Q: What does ML-r2SCAN give for La2Ni4SiGe3 (P-4m2)?
A: The lightness in the CIE L*a*b* color space is 72.9.

Task: estimate the ML-r2SCAN result for Co5Bi2Se2 (Amm2).
Answer: lightness in the CIE L*a*b* color space 77.4

Task: estimate the ML-r2SCAN result for CaLi$_{3}$ (Pm-3m).
Answer: lightness in the CIE L*a*b* color space 96.4

Task: estimate the ML-r2SCAN result for TaRuP (Fm-3m).
Answer: lightness in the CIE L*a*b* color space 79.1

Task: estimate the ML-r2SCAN result for Cr$_{3}$Fe$_{3}$SiRh (C2/m).
Answer: lightness in the CIE L*a*b* color space 80.5

Task: estimate the ML-r2SCAN result for Si9Zn2Sn (P4/mmm).
Answer: lightness in the CIE L*a*b* color space 74.7

Q: What does ML-r2SCAN give for Co2HgGeSe4 (I-42m)?
A: The lightness in the CIE L*a*b* color space is 65.6.

Q: What does ML-r2SCAN give for Y4Au3Pd (P4/mmm)?
A: The lightness in the CIE L*a*b* color space is 70.1.

Q: What does ML-r2SCAN give for Al$_{6}$VGa (Pm-3)?
A: The lightness in the CIE L*a*b* color space is 83.9.

Q: What does ML-r2SCAN give for Pd$_{3}$Sb$_{2}$S$_{2}$ (I2$_{1}$3)?
A: The lightness in the CIE L*a*b* color space is 76.4.

Q: What does ML-r2SCAN give for MgIr$_{2}$Cl$_{3}$ (Immm)?
A: The lightness in the CIE L*a*b* color space is 66.4.

Q: What does ML-r2SCAN+rVV10 give for Sc$_{3}$C$_{4}$ (I-43d)?
A: The lightness in the CIE L*a*b* color space is 72.1.

Q: What does ML-r2SCAN give for Sc$_{2}$Sm$_{2}$Ge$_{3}$ (P31m)?
A: The lightness in the CIE L*a*b* color space is 74.2.

Task: estimate the ML-r2SCAN result for Ac$_{8}$La$_{4}$In$_{3}$Ag$_{6}$Mo$_{3}$ (R-3m).
Answer: lightness in the CIE L*a*b* color space 80.5

Q: What does ML-r2SCAN give for TeGa$_{2}$In$_{2}$ (I4/mmm)?
A: The lightness in the CIE L*a*b* color space is 87.3.

Task: estimate the ML-r2SCAN result for VPdAu (C2/m).
Answer: lightness in the CIE L*a*b* color space 80.4

Q: What does ML-r2SCAN give for SrMgSb (Cmce)?
A: The lightness in the CIE L*a*b* color space is 67.7.

Task: estimate the ML-r2SCAN result for La2Ir4GeSb3 (P-4m2).
Answer: lightness in the CIE L*a*b* color space 71.5

Q: What does ML-r2SCAN give for Ba$_{2}$Mg$_{2}$SiSb$_{4}$Pt$_{5}$ (Cmcm)?
A: The lightness in the CIE L*a*b* color space is 72.6.

Task: estimate the ML-r2SCAN result for La3YRu2 (C2/m).
Answer: lightness in the CIE L*a*b* color space 77.2

Task: estimate the ML-r2SCAN result for Sn$_{6}$As$_{2}$P$_{3}$Se (C2/m).
Answer: lightness in the CIE L*a*b* color space 86.7

Task: estimate the ML-r2SCAN+rVV10 result for BaCaBi4 (Pm).
Answer: lightness in the CIE L*a*b* color space 78.8

Q: What does ML-r2SCAN give for Sc$_{3}$TlO$_{2}$ (Pmmn)?
A: The lightness in the CIE L*a*b* color space is 74.9.

Q: What does ML-r2SCAN give for Au$_{2}$Mg$_{4}$Sn$_{3}$Sb (P-4m2)?
A: The lightness in the CIE L*a*b* color space is 77.5.